Estimated by a model fitted to DFT

crystal  space group  system  functional  remark  result
4H-SiC  P63mc  Pt on C's site next to a vacancy of Si  ML-estimated HSE06  shallow levels aren't counted  (2+/1+) charge transition level above the VBM 0.7 eV
alpha-quartz SiO2  P3221  Sn on Si's site next to interstitial N  ML-HSE06  -  pair binding energy for Fermi energy at the conduction band edge (energy cost of separating the pair) -0.89 eV